A fitted model's guesses (not calculations):

When GaAs0.8125P0.1875/Al0.9375Ga0.0625P (substrate: GaP(001)) is calculated with ML-HSE06 + SOC (remark: this method failed a lab check), the band offset VBM(GaAs0.8125P0.1875) − VBM(Al0.9375Ga0.0625P) is 1.18 eV.

We ran ML-r²SCAN+rVV10 on monolayer InSe on Ag(100) and found that its unrelaxed interfacial cleavage energy is 0.60 J m-2.

When a Nb_{Hf} center in Bi6HfO16P2 in C2, #5 is calculated with ML-r²SCAN with HSE06 band edges (remark: further charges may be stable), the (0/-1) charge transition level above the VBM is 3.85 eV.

When iron-niobium-phosphorus amorphous alloy (57 at.% Fe, 11 at.% Nb and 32 at.% P) is calculated with ML-r2SCAN meta-GGA (remark: a learned potential made the glass), the E_form is -0.27 eV atom⁻¹.

When SnCu6Y4S10 in P-1, #2 (for T = 300 K) is calculated with ML-r2SCAN meta-GGA, the isotopically pure lattice thermal conductivity is 0.78 W m⁻¹ K⁻¹.

We ran an ML model of a dielectric-dependent hybrid + SOC on β-Al1.25In0.25Ga0.5O3/β-Al0.75In0.25GaO3 (substrate: β-Al0.75Ga1.25O3(010)) (remark: this method failed a lab check) and found that its band offset VBM(β-Al1.25In0.25Ga0.5O3) − VBM(β-Al0.75In0.25GaO3) is -0.17 eV.

We ran ML-r2SCAN meta-GGA on the BiNb3(111) surface in Pm-3n, #223 and found that its E_vac − E_F is 3.79 eV.

When the Cu(Sc) alloy at 700 K is calculated with ML-r2SCAN meta-GGA, the free energy change per solute atom on segregation from the bulk to grain boundaries is -0.80 eV.

When the (221) surface of Li2Al3B16Ir3 in P42/mnm is calculated with ML-RPBE, the RPBE-calculated adsorption energy E_ads for OH is -1.49 eV.

When Au4W5Cu8Ta2Ca3 in P4/mmm, #123 is calculated with ML-r2SCAN meta-GGA, the plasma energy ħω_p is 3.63 eV.

When Pt7Ag6Al9Lu16Li2 in Pnnm, #58 is calculated with ML-r2SCAN meta-GGA, the estimated E_gap is 0.00 eV.

We ran ML-r²SCAN with HSE06 band edges on a Zn_{Mg} center in Zn3MgSe4 in I-42m, #121 (under the most favorable growth conditions for the defect) (remark: further charges may be stable) and found that its defect formation energy E^f for a mid-gap Fermi level is -0.06 eV.

We ran ML-r2SCAN meta-GGA on PtNi2Nb2 in P4/mbm, #127 and found that its enthalpy of formation is -0.42 eV atom⁻¹.

When H on Pd's site in Sr2Pd(OH)8 in P21/c is calculated with ML-r²SCAN with HSE06 band edges (remark: further charges may be stable), the (+1/0) charge transition level above the VBM is 1.23 eV.

We ran ML-r²SCAN with HSE06 band edges on a C_{N} center in Al3GaN4 in P-43m, #215 (remark: further charges may be stable) and found that its (0/-1) charge transition level above the VBM is 1.84 eV.

When an amorphous SiO2–HfO2 dielectric stack incorporating a layer of Ho–Ca–O with cation fractions of 75% Ho and 25% Ca is calculated with ML-r2SCAN meta-GGA (remark: a learned potential made the glass; this method failed a lab check; the HfO2 is largely crystalline), the threshold voltage shift ΔV_th is -0.503 V.